In place of calculations or measurements, all entries below give a machine-learned model's estimate of what the named method would yield. Some random noise has been added.

The estimated r2SCAN value of the interface segregation energy (referenced to the dopant inside the semiconductor, negative if the best interface site attracts it) for the Cr/Si(111) interface with an extra nitrogen atom between lattice sites (remark: an idealized interface) is -1.77 eV.
With exchange and correlation described by estimated HSE06, the association energy (energy released on pairing) for neutral pair from neutral constituents for Mg on Si's site next to interstitial Pt in 4H-SiC (P63mc) is about 3.9 eV.
Checked the estimated HSE06 interstitial trapping energy for the vacancy-centred Ga2V cluster in Si after capturing a single aluminum interstitial (remark: all defects neutral) and got 3.7 eV.
For Pt(001) on Hf-terminated SrHfO3(010) with 7.5e14 atoms/cm² of nitrogen where the two meet (remark: this method failed a lab check: a work of adhesion's change between two substrates), we find the estimated r2SCAN+rVV10 relaxed work of separation to be 0.4 J m-2.
Result for the Sb2SnV complex in diamond cubic Si (Fd-3m), estimated HSE06 level, total complex binding energy (summed formation energies of the neutral constituents minus that of the neutral cluster): 4.2 eV.
Based on estimated r2SCAN, the solute segregation energy (energy with the dopant at its preferred interface site less that with it in the semiconductor) for substitutional tin on the Si site where YH2 (relaxed from COD 9009050) meets Si(001) (remark: an idealized interface) is estimated at 0.01 eV.
Estimated HSE06 | Re on Sn's site next to interstitial Ag in α-SnO (P4/nmm) | E_bind for neutral pair from neutral constituents (positive means attraction) | 1.6 eV
For a substitutional tin atom at the boundary between Si(001) and a film of Ir (fcc) (remark: an idealized interface), the dopant segregation energy (best interface site relative to the semiconductor interior, negative if the interface is preferred) at the estimated r2SCAN level of theory is -0.5 eV.
The table lists the estimated HSE06 interstitial detachment energy (cost of moving the added interstitial far from the cluster, all species neutral) for the AlV complex in elemental silicon with interstitial cobalt attached as 3.3 eV.
